Estimated by a model fitted to DFT

[surrogate r2SCAN] zinc-blende ZnS, +2 state of interstitially diffusing Pt: kinetic barrier to long-range diffusion = 1.02 eV
[ML-estimated r2SCAN] Al2O3 (C2/m), interstitially diffusing As in the +1 charge state, θ-phase: kinetic barrier to long-range diffusion = 0.4 eV